Values estimated by a neural network for real and hypothetical materials (not simulated directly):

With ML-r2SCAN+rVV10 with HSE06 band edges, we obtain for the cubic Rb₂Te(111)/trigonal BeF₂(10-11) heterointerface a band offset VBM(film) − VBM(substrate) of 7.04 eV.

With ML-hybrid DFT (HSE06), we obtain for orthorhombic Y₂SiO₆ (Pbcn) a predicted band-gap energy of 5.98 eV.